1. largely disordered PdY on amorphous Al2O3 with 7 O/nm² between them: ML-r2SCAN (remark: a learned potential made the glass) unrelaxed work of separation 3.31 J/m²
2. crystalline W3Tc on amorphous ZrO2: ML-r2SCAN (remark: a learned potential made the glass) unrelaxed work of separation 2.93 J/m²
3. Zn3Mo on amorphous HfO2: ML-r2SCAN (remark: a learned potential made the glass) unrelaxed work of separation 1.09 J/m²
4. Al₂O₃/Ga₃Y interface, with 4.5 interfacial O atoms per nm²: ML-r2SCAN (remark: a learned potential made the glass) unrelaxed work of separation 2.66 J/m²
5. HfO₂/crystalline MoW interface, with 4.5 interfacial O atoms per nm²: ML-r2SCAN (remark: a learned potential made the glass) unrelaxed work of separation 2.99 J/m²
6. LaTa on amorphous SiO2: ML-r2SCAN (remark: a learned potential made the glass) unrelaxed work of separation 2.35 J/m²
7. Al₂O₃/Ca₃Cr interface: ML-r2SCAN (remark: a learned potential made the glass) unrelaxed work of separation 2.90 J/m²
8. Pb3Tl on amorphous ZrO2: ML-r2SCAN (remark: a learned potential made the glass) unrelaxed work of separation 0.26 J/m²
9. HfO₂/Cd₃Ru interface: ML-r2SCAN (remark: a learned potential made the glass) unrelaxed work of separation 0.64 J/m²
10. Al₂O₃/crystalline TiOsN₂ interface: ML-r2SCAN (remark: a learned potential made the glass) unrelaxed work of separation 1.63 J/m²
11. ZrO₂/largely disordered Nb₃Mo interface, with 4.5 interfacial O atoms per nm²: ML-r2SCAN (remark: a learned potential made the glass) unrelaxed work of separation 3.35 J/m²
12. largely disordered Lu3Pt on amorphous Al2O3: ML-r2SCAN (remark: a learned potential made the glass) unrelaxed work of separation 4.34 J/m²
13. SiO₂/Sb₃Al interface: ML-r2SCAN (remark: a learned potential made the glass) unrelaxed work of separation 0.28 J/m²
14. Al₂O₃/crystalline Zr₃Be interface: ML-r2SCAN (remark: a learned potential made the glass) unrelaxed work of separation 3.90 J/m²
15. Al₂O₃/largely disordered Tl₃Ru interface, with 7 interfacial O atoms per nm²: ML-r2SCAN (remark: a learned potential made the glass) unrelaxed work of separation 1.93 J/m²
16. HfO₂/AgMo interface: ML-r2SCAN (remark: a learned potential made the glass) unrelaxed work of separation 0.81 J/m²
17. HfO₂/crystalline HfWN₂ interface, with 2 interfacial O atoms per nm²: ML-r2SCAN (remark: a learned potential made the glass) unrelaxed work of separation 4.21 J/m²
18. SiO₂/RuW interface: ML-r2SCAN (remark: a learned potential made the glass) unrelaxed work of separation 1.20 J/m²
19. SiO₂/Ga₃Sb interface: ML-r2SCAN (remark: a learned potential made the glass) unrelaxed work of separation 0.12 J/m²
20. PdTa on amorphous ZrO2: ML-r2SCAN (remark: a learned potential made the glass) unrelaxed work of separation 2.61 J/m²
21. HfO₂/largely disordered Sc₃Ir interface: ML-r2SCAN (remark: a learned potential made the glass) unrelaxed work of separation 4.24 J/m²
22. crystalline Ta3TiN4 on amorphous ZrO2: ML-r2SCAN (remark: a learned potential made the glass) unrelaxed work of separation 1.92 J/m²
23. largely disordered HfNi on amorphous HfO2 with 4.5 O/nm² between them: ML-r2SCAN (remark: a learned potential made the glass) unrelaxed work of separation 4.17 J/m²
24. HfSiO₄/crystalline NbOsN₂ interface: ML-r2SCAN (remark: a learned potential made the glass) unrelaxed work of separation 0.98 J/m²